Learned estimates of DFT results for materials that may not exist (not simulated directly)

Formula & Space group & Method & Result \\
\hline
LiMgPS4 & I-4 & ML-r2SCAN & ε∞ 3.95 \\
AgO2 & #139 & ML-PBE0 & ε∞ 6.43 \\
Na5SrTaPd2WS11 & #1 & ML-r2SCAN & clamped-ion permittivity ε∞ computed with the r2SCAN functional 5.10 \\
BiGaTe & #62 & ML-HSE06 & ε∞ 12.8 \\
CdSe & #166 & ML-r2SCAN and r2SCAN+rVV10 & ε∞ 6.42 \\
LiZnBeAlS4 & #4 & ML-r2SCAN and HSE06 & ε∞ 4.49 \\
RaGe3O4 & #190 & ML-r2SCAN & clamped-ion permittivity ε∞ computed with the r2SCAN functional 4.70 \\
MgNiCoF6 & #163 & ML-HSE06 & ε∞ 2.27 \\
KSrMnO4 & #19 & ML-HSE06 & ε∞ 3.21 \\
Ga2AlAs3 & #119 & ML-r2SCAN and r2SCAN+rVV10 & ε∞ 10.2 \\
LaSnNbO6 & P42nm & ML-r2SCAN & clamped-ion permittivity ε∞ computed with the r2SCAN functional 4.66 \\
SrPmScO4 & #15 & ML-r2SCAN & ε∞ 4.05 \\